Task: estimate the ML-r2SCAN+rVV10 with HSE06 band edges result for the TaN (100)/ML SnS2 junction (remark: this method failed a lab check).
Answer: electron barrier 0.34 eV

Q: What does ML-r2SCAN+rVV10 with HSE06 band edges give for monolayer antimonene on TaC(100) (remark: this method failed a lab check)?
A: The electron barrier is 0.45 eV.